Estimates, from a fitted model

Columns: ML-estimated modulus of compression [GPa]; ML-estimated formation enthalpy [eV/atom]; ML-estimated average atomic volume [Å³]
Zr₆.₂₂Mn₀.₇₃Te₁.₇₄₂₅Se₀.₃₀₇₅ (P-62m, hexagonal): 109, -0.68, 21.4
Li₀.₄₈K₀.₁₂CoO₂: 98, -1.5, 10.08
Lu₂SmCsSe₃S₂: 45.2, -2.1, 28.5
Gd₆H₂In₃Nb₃O₂₂: 149, -3.0, 12.48
CoRbC₂: 36.7, 0.13, 21.1
TiSiSe: 74, -1.0, 16.48
Ta₀.₇₅Mo₀.₂₅Se₂: 50, -0.8, 21.4
Sb₄I₂O₅ (P2₁, monoclinic): 24.2, -1.2, 22.3
LuAlCu2: 106, -0.40, 16.01
OsCd₂O₄: 138, -1.2, 12.99
KN (Immm): 20.9, -0.13, 21.9
ZrTiSe: 119, -1.1, 18.30
LaFeAsO₀.₉₆F₀.₀₄: 87, -2.0, 17.73
Cl₃Zr₂: 38.1, -1.8, 23.4
HfMnF6: 59, -3.6, 16.82
LiClO3: 27.4, -0.78, 12.67
Mg₅Cd₂F₁₄: 92, -3.5, 11.74
Cr₅C₆: 263, -0.09, 8.41
Sn₅Nd₅O₁₇: 194, -2.9, 13.36
Mo₃Sb₄.₁₇Te₂.₈₃: 98, -0.20, 23.1
scandium tribromide (ScBr₃): 15.5, -2.0, 30.5
Pt₅Ce₃ (Cmcm, orthorhombic): 122, -1.1, 20.9
Sn₁₂Ru₄Pr: 98, -0.29, 21.9
TePt3: 129, -0.13, 17.56